Output of a DFT surrogate for real and hypothetical materials (not simulated directly):

Mo$_{4}$HCl$_{7}$F$_{8}$ (space group P2$_{1}$2$_{1}$2$_{1}$, #19) by ML-HSE06 => predicted least direct gap 2.53 eV
KY3F10 (space group Fm-3m) by ML-HSE06 => predicted least direct gap 9.27 eV